A fitted model's guesses for materials that may not exist (not simulated directly).

When C12H12LiN2O7S (P-1) is calculated with ML-r²SCAN+rVV10, the hole mass is 11.9 m_e.
We ran ML-DFT-r2SCAN on Rh4AlSi3 (R3) and found that its formation energy is -0.85 eV/atom.
When BAs (100) covered by NbAs (001) is calculated with ML-r²SCAN+rVV10 (remark: this method failed a lab check), the work of separation is 3.42 J/m².
We ran ML-DFT-r2SCAN on U4BiC2P (P-6m2) and found that its shear modulus is 54 GPa.
When the (1-11) surface of La36CrMo5O72 (P-1) is calculated with ML-DFT-r2SCAN, the surface energy is 0.71 J/m2.
We ran ML-DFT-r2SCAN on a neutral O vacancy defect in BaRaZr2O6 (R-3c) (under oxygen-rich conditions) and found that its formation energy is 6.84 eV.
We ran ML-r²SCAN on a learned potential's paths on Ti migration by the interstitial mechanism in PtTi5Al3 (P63/mcm) (path: the easiest) and found that its migration barrier is 0.33 eV.
When amorphous titanium-tantalum-antimony (62 at.% Ti, 5 at.% Ta and 33 at.% Sb) is calculated with ML-r²SCAN+rVV10 (remark: a learned potential made the glass), the formation energy is -0.32 eV/atom.